Output of a DFT surrogate (not calculations).

ML-DFT-r2SCAN run on U3Ga5Ir3Ru3W2 (space group R-3m) finished: estimated band gap = 0.00 eV